Estimated by a model fitted to DFT

Formula & Symmetry & System & Method & Remark & Result \\
\hline
α-Al2O3 & R-3c & substitutional As on the Al site immediately neighbouring an empty Al lattice site & ML-predicted HSE06 & - & binding energy (positive if they attract) (As_Al(+2) + v_Al(-2) → As_Al–v_Al(0)) 2.27 eV \\
wurtzite GaN & P63mc & Be_Ga-Hf_Ga pair & estimated HSE06 & - & binding energy with pair and constituents neutral 3.38 eV \\
cubic diamond (C) & - & nearest-neighbor pair of an extra, interstitial Ni atom and an extra, interstitial C atom & ML-estimated HSE06 & - & neutral complex dissociation energy 3.05 eV \\
ceria (CeO2) & Fm-3m & nearest-neighbor pair of a F interstitial and a vacancy on the O site & ML-estimated HSE06 & - & stabilization energy of the pair in v_O(+2) + F_i(0) → v_O–F_i(+2) 0.71 eV \\
wurtzite ZnO & - & As on Zn's site next to interstitial Li & estimated HSE06 & - & binding energy of the complex formed via As_Zn(+2) + Li_i(+1) → As_Zn–Li_i(+3) -0.97 eV \\
ZrO2 & P42/nmc & interstitially diffusing As, q = +1, tetragonal & surrogate r2SCAN & - & long-range migration barrier 1.37 eV \\
m-HfO2 & - & complex of one Li atom in an interstitial position and substitutional F on the O site at nearest-neighbour separation & ML-predicted HSE06 & shallow levels aren't counted & +2/0 ionization level above the VBM 5.02 eV \\
cubic GaAs & - & S at a site normally held by As in the first coordination shell of one Mo atom in place of a host Ga atom & ML-HSE06 & shallow levels aren't counted & +2/+1 level relative to the VBM 0.34 eV \\
4H-SiC & - & Be substituting for Si paired with substitutional Cu on the C site at nearest-neighbour distance & surrogate HSE06 & - & binding energy of the complex formed via Be_Si(-2) + Cu_C(0) → Be_Si–Cu_C(-2) 1.45 eV \\
InGaZnO4 & P2/m & 1NN complex of the As-on-In substitution with one Ta atom in place of a host Zn atom, an ordered alloy & ML-predicted HSE06 & - & stabilization energy of the pair in As_In(+1) + Ta_Zn(+2) → As_In–Ta_Zn(+3) 0.21 eV \\
wurtzite AlN & P63mc & nearest-neighbor pair of the Al vacancy and Na substituting for Al & ML-HSE06 & - & binding energy (Fermi level at mid-gap) -0.69 eV \\
bixbyite Y2O3 & - & P_Y-Ni_i complex & ML-predicted HSE06 & - & pair binding energy (P_Y(-4) + Ni_i(0) → P_Y–Ni_i(-4)) 2.02 eV \\
zinc-blende AlAs & - & C interstitial with charge +2 & surrogate r2SCAN & - & migration barrier 0.87 eV \\
HfZrO4 & Pc & C on the Hf site paired with a Ti_Hf substitution, an ordered alloy & ML-HSE06 & shallow levels aren't counted & ε(+3/+2) above the valence band maximum 0.58 eV \\
In2O3 & Ia-3 & Br interstitial in the +3 charge state, bixbyite & estimated HSE06 & - & migration barrier 1.57 eV \\
GaSb & F-43m & Li_Ga bound to a nearest-neighbour Ga vacancy [+1], zinc-blende & ML-r2SCAN & - & energy barrier for diffusion (excluding formation) 1.32 eV \\
Si2N2O & Cmc21 & Li_Si substitution paired with Lu replacing a Si atom & ML-HSE06 & shallow levels aren't counted & +2/+1 thermodynamic level (from VBM) 0 eV \\
alpha-quartz SiO2 & P3221 & P_Si-S_O pair & surrogate HSE06 & shallow levels aren't counted & E(+1/-1) − E_VBM 5.55 eV \\
monoclinic Ga2O3 & - & first-neighbour pair formed by Hf occupying one Ga site and Sr on the Ga sublattice & ML-HSE06 & - & binding energy of the complex formed via Hf_Ga(+1) + Sr_Ga(-1) → Hf_Ga–Sr_Ga(0) 0.5 eV \\
rutile GeO2 & - & S_i carrying total charge 0 & surrogate r2SCAN & - & activation energy for migration 0.88 eV \\
SiGe, ordered as zinc blende (the real alloy is random) & - & Br_Ge substitution next to an extra, interstitial K atom & estimated HSE06 & - & energy lowering upon pairing, Br_Ge(+1) + K_i(+1) → Br_Ge–K_i(+2) 0.24 eV \\
β-Si3N4 & - & 1NN complex of the Y_Si substitutional defect with one Mg atom in place of a host Si atom & estimated HSE06 & - & binding energy associated with Mg_Si(0) + Y_Si(+1) → Mg_Si–Y_Si(+1) 1.4 eV \\
hexagonal BN & - & Ca in place of one B atom next to Sr substituting for B & estimated HSE06 & - & fixed-charge binding energy (q = +1) 2.52 eV \\
c-Si & - & one Na atom in an interstitial position and a single C interstitial side by side & ML-HSE06 & shallow levels aren't counted & thermodynamic +1/0 level above the valence band 0.59 eV \\
bulk 2H-MoS2 & - & nearest-neighbour pair of a vacancy left by a missing S atom and a single Si atom replacing Mo & ML-predicted HSE06 & - & energy lowering upon pairing, Si_Mo(-1) + v_S(0) → Si_Mo–v_S(-1) 0.71 eV \\
In0.5Ga0.5As, with In and Ga in alternate (001) planes (the real alloy is mostly random) & - & copper in place of one gallium atom paired with silicon in place of one arsenic atom & surrogate HSE06 & - & pair binding energy (Cu_Ga(-1) + Si_As(-1) → Cu_Ga–Si_As(-2)) -0.11 eV \\
ZnSe & F-43m & C migration by the vacancy mechanism, zinc-blende, on Se's site, paired with a vacancy of Se, charge 0 & surrogate HSE06 & - & migration barrier 1.99 eV \\
zinc-blende ZnTe & - & +1 state of interstitial Au atoms & ML-r2SCAN & - & migration enthalpy 0.42 eV \\
CaF2 & Fm-3m & K migration by the interstitial mechanism, fluorite-type, charge +1 & ML-predicted r2SCAN & - & hopping barrier for long-range diffusion 2.05 eV \\
rock-salt MgO & - & complex of P at an O site and interstitial C & ML-HSE06 & shallow levels aren't counted & transition level for 0/-1 relative to the VBM 4.2 eV \\
zinc-blende GaP & F-43m & Se replacing a P atom paired with a missing Ga atom & ML-estimated HSE06 & - & charge-conserving binding energy for Se_P(+1) + v_Ga(-2) → Se_P–v_Ga(-1) 1.42 eV \\